Q: What does ML-r²SCAN+rVV10 on a learned potential's paths give for vacancy-mediated sulfur self-diffusion in BNb₂S (P6₃/mmc) (path: the easiest)?
A: The migration barrier is 2.6 eV.

Q: What does ML-HSE06 on a learned potential's paths give for Mg migration by the interstitial mechanism in CdMgSe2 (R3m) (charge: 2, path: the easiest)?
A: The migration barrier is 0.9 eV.

Task: estimate the ML-HSE06 on a learned potential's paths result for Cl migration by the interstitial mechanism in PSe3Cl (P21) (charge: 1, path: the easiest).
Answer: migration barrier 0.4 eV

Task: estimate the ML-HSE06 on a learned potential's paths result for vacancy-mediated potassium self-diffusion in CsKO₃Sn (Cmcm) (ion charge: 3, path: the easiest).
Answer: migration barrier 0.7 eV

Q: What does ML-r²SCAN on a learned potential's paths give for Wᵢ diffusion in MgO₄W (I4₁/amd) (ion charge: 2, path: the easiest)?
A: The migration barrier is 1.1 eV.

Q: What does ML-r²SCAN on a learned potential's paths give for vacancy-mediated molybdenum self-diffusion in Mo₅Nb₂V₂ (P6₃/mmc) (path: the easiest)?
A: The migration barrier is 1.5 eV.

Q: What does ML-r²SCAN on a learned potential's paths give for vacancy-mediated sulfur self-diffusion in NbS (P6₃/mmc) (path: the easiest)?
A: The migration barrier is 1.9 eV.

Task: estimate the ML-HSE06 on a learned potential's paths result for Pt migration by the interstitial mechanism in DyNiPtO4 (P2) (charge: 1, path: the easiest).
Answer: migration barrier 0.7 eV

Task: estimate the ML-r²SCAN on a learned potential's paths result for vacancy-mediated tin self-diffusion in Co₂Sc₂Sn (Cmmm) (path: the easiest).
Answer: migration barrier 1.2 eV

Task: estimate the ML-r²SCAN+rVV10 on a learned potential's paths result for Inᵢ diffusion in ordered InSb₀.₈₇₅P₀.₁₂₅ (F4̄3m) (ion charge: 3, path: the easiest).
Answer: migration barrier 0.7 eV

Q: What does ML-r²SCAN on a learned potential's paths give for vacancy-mediated indium self-diffusion in CdIn₃Sr₂ (Cm) (path: the easiest)?
A: The migration barrier is 0.8 eV.

Q: What does ML-r²SCAN on a learned potential's paths give for Cdᵢ diffusion in ordered CdSe₀.₈₇₅S₀.₁₂₅ (F4̄3m) (ion charge: 2, path: the easiest)?
A: The migration barrier is 0.6 eV.

Task: estimate the ML-r²SCAN on a learned potential's paths result for Teᵢ diffusion in Hf₂Te (P6₃/mmc) (path: the easiest).
Answer: migration barrier 1.3 eV

Q: What does ML-r²SCAN on a learned potential's paths give for vacancy-mediated strontium self-diffusion in MoO₄Sr (I4₁/a) (ion charge: 2, path: the easiest)?
A: The migration barrier is 1.9 eV.

Q: What does ML-r²SCAN on a learned potential's paths give for vacancy-mediated titanium self-diffusion in ThTi₃ (P6₃/mmc) (path: the easiest)?
A: The migration barrier is 0.6 eV.

Q: What does ML-HSE06 on a learned potential's paths give for vacancy-mediated lanthanum self-diffusion in La₆O₁₂W (R3̄) (ion charge: 3, path: the easiest)?
A: The migration barrier is 2.1 eV.